Calculated results with some random noise added

We ran approximate r²SCAN on H migration by the interstitial mechanism in BAs [F-43m] (zinc-blende, charge +1) and found that its ΔEm for 3D migration is 1.03 eV. We ran approximate HSE06 on Re on Mo's site next to Se on S's site in 2H-MoS2 [P63/mmc] and found that its transition level ε(+1/0) measured from the VBM is 1.55 eV. When a complex of a Ga-for-Ge substitution and a Si-for-Ge substitution in rutile germanium dioxide is calculated with approximate HSE06, the pairing energy (positive if bound) for EF = Ev + Eg/2 is -0.03 eV. When a complex of substitutional Bi and substitutional N in silicon-I is calculated with approximate HSE06, the pairing energy (positive if bound) for neutral defects is 1.7 eV. When Sr on La's site next to a vacancy of O in hexagonal La2O3 [P-3m1] is calculated with approximate HSE06, the pairing energy (positive if bound) for Sr_La⁻¹ + V_O⁰ -> (Sr_La–V_O)⁻¹ is -0.27 eV. When H migration by the interstitial mechanism in Sc2O3 [Ia-3] (bixbyite, charge -1) is calculated with approximate HSE06, the ΔEm for 3D migration is 1.77 eV. We ran approximate HSE06 on a complex of a C-for-N substitution and a N-on-O antisite in disilicon dinitride oxide [Cmc2₁, #36] and found that its pairing energy (positive if bound) for C_N⁻¹ + N_O⁻¹ -> (C_N–N_O)⁻² is -0.74 eV. We ran approximate HSE06 on a complex of an O-for-S substitution and a Ta-for-W substitution in 2H-tungsten disulfide [P6₃/mmc, #194] and found that its pairing energy (positive if bound) for neutral defects is 0.4 eV. When a complex of substitutional Al and a C self-interstitial in carbon [Fd3̄m, #227] is calculated with approximate HSE06 (remark: the host may rearrange around Al_C–C_i(-3)), the transition level ε(-2/-3) measured from the VBM is 4.72 eV. When a complex of a F-for-O substitution and a La-for-Al substitution in α-alumina is calculated with approximate HSE06, the transition level ε(+2/+1) measured from the VBM is 0.8 eV. When a complex of a N-for-O substitution and an O vacancy in rutile tin dioxide [P4₂/mnm, #136] is calculated with approximate HSE06, the transition level ε(+2/+1) measured from the VBM is 1.01 eV. We ran approximate HSE06 on a complex of a Lu-for-Hf substitution and a Sr-for-Hf substitution in baddeleyite-type hafnium oxide and found that its pairing energy (positive if bound) for Lu_Hf⁻¹ + Sr_Hf⁻² -> (Lu_Hf–Sr_Hf)⁻³ is -0.24 eV.